Neural-network predictions for materials that may not exist (not simulated directly)

With an ML model of a learned potential, we obtain for non-crystalline Y0.58Si0.26Mg0.16O1.55 a mass density (ρ) of 4.30 g cm⁻³.